# Output of a DFT surrogate for materials that may not exist (not calculations)

Calculations on the CdSe0.3125Te0.6875/indium antimonide interface, coherently strained to (001)-oriented InAs with ML-HSE06 + spin-orbit coupling (remark: this method failed a lab check) yield a ΔE_c (second layer relative to the first layer) of 0.07 eV.
With ML-HSE06 + spin-orbit coupling, we obtain for the In0.25Ga0.75Sb/ZnS0.4375Te0.5625 interface, coherently strained to (001)-oriented In0.125Al0.875Sb (remark: this method failed a lab check) a ΔE_c (second layer relative to the first layer) of 0.23 eV.
With ML-HSE06 + spin-orbit coupling, we obtain for the AlAs0.9375Sb0.0625/AlAs0.875P0.125 interface, coherently strained to (001)-oriented GaAs (remark: this method failed a lab check) a ΔE_c (second layer relative to the first layer) of -0.04 eV.
Calculations on the aluminum antimonide/In0.25Al0.75As0.25Sb0.75 interface, coherently strained to (001)-oriented GaSb with ML-HSE06 + spin-orbit coupling (remark: this method failed a lab check) yield a ΔE_c (second layer relative to the first layer) of -0.04 eV.
Calculations on GaAs0.4375P0.5625/AlAs0.125P0.875 on GaP(110) with ML-HSE06 + spin-orbit coupling (remark: this method failed a lab check) yield a ΔE_c (second layer relative to the first layer) of -0.51 eV.
With ML-HSE06 + spin-orbit coupling, we obtain for the Mg0.125Zn0.875O/Al0.5Ga0.5N interface, coherently strained to (0001)-oriented ZnO (remark: this method failed a lab check) a ΔE_c (second layer relative to the first layer) of 0.72 eV.
Calculations on the Al0.125Ga0.875As0.625Sb0.375/GaAs0.1875Sb0.8125 interface, coherently strained to (001)-oriented InP with ML-HSE06 + spin-orbit coupling (remark: this method failed a lab check) yield a ΔE_c (second layer relative to the first layer) of 0.22 eV.
Calculations on In0.125Ga0.875As0.6875P0.3125/Hg0.25Zn0.5Cd0.25S on Si0.90625Ge0.09375(001) with ML-HSE06 + spin-orbit coupling (remark: this method failed a lab check) yield a ΔE_c (second layer relative to the first layer) of -0.57 eV.
Calculations on the AlP0.3125Sb0.6875/AlAs0.4375Sb0.5625 interface, coherently strained to (001)-oriented InP with ML-HSE06 + spin-orbit coupling (remark: this method failed a lab check) yield a ΔE_c (second layer relative to the first layer) of 0.10 eV.
With ML-HSE06 + spin-orbit coupling, we obtain for the germanium/cadmium sulfide interface, coherently strained to (001)-oriented GaAs (remark: this method failed a lab check) a ΔE_c (second layer relative to the first layer) of -0.50 eV.
Calculations on the GaAs0.3125Sb0.6875/CdS0.6875Te0.3125 interface, coherently strained to (001)-oriented InP with ML-HSE06 + spin-orbit coupling (remark: this method failed a lab check) yield a ΔE_c (second layer relative to the first layer) of -0.46 eV.
Calculations on the Hg0.6875Zn0.3125S0.0625Te0.9375/cadmium telluride interface, coherently strained to (001)-oriented CdTe with ML-HSE06 + spin-orbit coupling (remark: this method failed a lab check) yield a ΔE_c (second layer relative to the first layer) of 0.78 eV.
Calculations on the In0.3125Ga0.6875As0.25Sb0.75/In0.0625Al0.9375As0.3125Sb0.6875 interface, coherently strained to (001)-oriented InP0.375Sb0.625 with ML-HSE06 + spin-orbit coupling (remark: this method failed a lab check) yield a ΔE_c (second layer relative to the first layer) of 0.73 eV.
Calculations on Si/Si0.5Ge0.4375Sn0.0625 on Si(001) with ML-HSE06 + spin-orbit coupling (remark: this method failed a lab check) yield a ΔE_c (second layer relative to the first layer) of 0.14 eV.
Calculations on Ge0.875Sn0.125/In0.3125Al0.4375Ga0.25As0.75P0.25 on GaAs0.875Sb0.125(110) with ML-HSE06 + spin-orbit coupling (remark: this method failed a lab check) yield a ΔE_c (second layer relative to the first layer) of 0.42 eV.
Calculations on the magnesium sulfide/Cd0.1875Mg0.8125S0.9375Te0.0625 interface, coherently strained to (001)-oriented GaAs with ML-HSE06 + spin-orbit coupling (remark: this method failed a lab check) yield a ΔE_c (second layer relative to the first layer) of -0.41 eV.
Calculations on the In0.75Al0.1875Ga0.0625As0.75Sb0.25/In0.1875Al0.8125As0.6875Sb0.3125 interface, coherently strained to (001)-oriented InP with ML-HSE06 + spin-orbit coupling (remark: this method failed a lab check) yield a ΔE_c (second layer relative to the first layer) of 0.78 eV.
Calculations on the In0.25Ga0.75As0.375Sb0.625/Al0.25Ga0.75As0.625Sb0.375 interface, coherently strained to (001)-oriented AlAs0.25Sb0.75 with ML-HSE06 + spin-orbit coupling (remark: this method failed a lab check) yield a ΔE_c (second layer relative to the first layer) of 0.14 eV.
Calculations on the In0.125Ga0.875As0.125Sb0.875/Al0.6875Ga0.3125As0.1875Sb0.8125 interface, coherently strained to (110)-oriented InAs with ML-HSE06 + spin-orbit coupling (remark: this method failed a lab check) yield a ΔE_c (second layer relative to the first layer) of 0.59 eV.
With ML-HSE06 + spin-orbit coupling, we obtain for the InAs0.9375Sb0.0625/In0.9375Al0.0625As0.5P0.5 interface, coherently strained to (001)-oriented InP (remark: this method failed a lab check) a ΔE_c (second layer relative to the first layer) of 0.33 eV.
With ML-HSE06 + spin-orbit coupling, we obtain for the GaAs0.75P0.25/Al0.1875Ga0.8125As0.8125P0.1875 interface, coherently strained to (110)-oriented GaP (remark: this method failed a lab check) a ΔE_c (second layer relative to the first layer) of -0.07 eV.
With ML-HSE06 + spin-orbit coupling, we obtain for Al0.125Ga0.875As0.625Sb0.375/In0.9375Ga0.0625As0.5P0.5 on InAs(001) (remark: this method failed a lab check) a ΔE_c (second layer relative to the first layer) of -0.25 eV.
Calculations on Al0.8125Ga0.1875As0.875P0.125/In0.25Al0.75P on GaAs(001) with ML-HSE06 + spin-orbit coupling (remark: this method failed a lab check) yield a ΔE_c (second layer relative to the first layer) of -0.25 eV.
With ML-HSE06 + spin-orbit coupling, we obtain for the Al0.9375Ga0.0625As/Al0.625Ga0.375As interface, coherently strained to (001)-oriented GaAs (remark: this method failed a lab check) a ΔE_c (second layer relative to the first layer) of 0.17 eV.
With ML-HSE06 + spin-orbit coupling, we obtain for the Hg0.1875Mg0.8125S/In0.625Al0.375P interface, coherently strained to (001)-oriented In0.5625Al0.4375As0.3125P0.6875 (remark: this method failed a lab check) a ΔE_c (second layer relative to the first layer) of 0.36 eV.
With ML-HSE06 + spin-orbit coupling, we obtain for Zn0.375Cd0.625S/ZnS on GaAs(110) (remark: this method failed a lab check) a ΔE_c (second layer relative to the first layer) of 0.44 eV.
With ML-HSE06 + spin-orbit coupling, we obtain for Si0.09375Ge0.90625/GaAs on Ge(001) (remark: this method failed a lab check) a ΔE_c (second layer relative to the first layer) of -0.02 eV.
Calculations on the ZnSe0.9375Te0.0625/Si0.75Ge0.25 interface, coherently strained to (001)-oriented Si with ML-HSE06 + spin-orbit coupling (remark: this method failed a lab check) yield a ΔE_c (second layer relative to the first layer) of -0.21 eV.
Calculations on the germanium/Si0.15625Ge0.84375 interface, coherently strained to (001)-oriented Si0.90625Ge0.09375 with ML-HSE06 + spin-orbit coupling (remark: this method failed a lab check) yield a ΔE_c (second layer relative to the first layer) of -0.07 eV.
With ML-HSE06 + spin-orbit coupling, we obtain for the AlAs0.5Sb0.5/Al0.3125Ga0.6875As0.4375Sb0.5625 interface, coherently strained to (001)-oriented InAs0.625P0.375 (remark: this method failed a lab check) a ΔE_c (second layer relative to the first layer) of -0.17 eV.
With ML-HSE06 + spin-orbit coupling, we obtain for the In0.3125Ga0.6875As/ZnSe0.9375Te0.0625 interface, coherently strained to (001)-oriented GaAs (remark: this method failed a lab check) a ΔE_c (second layer relative to the first layer) of 0.43 eV.
Calculations on the Al0.125Ga0.875Sb/In0.625Ga0.375As0.5P0.5 interface, coherently strained to (001)-oriented AlAs0.4375Sb0.5625 with ML-HSE06 + spin-orbit coupling (remark: this method failed a lab check) yield a ΔE_c (second layer relative to the first layer) of -0.74 eV.